Surrogate-model predictions

We ran ML-predicted hybrid DFT (HSE06) on the C-Zn pair (Cᵢ–Zn_W) in 2H-tungsten diselenide and found that its binding energy Eb (Zn_W⁻ + Cᵢ²⁺ → (Zn_W-Cᵢ)⁺, > 0 is attractive) is 1.99 eV. When the I-B pair (I_O–B_Sn) in rutile tin dioxide is calculated with ML-estimated hybrid DFT (HSE06), the binding energy Eb (B_Sn⁻ + I_O⁺ → (B_Sn-I_O)⁰, > 0 is attractive) is 1.95 eV.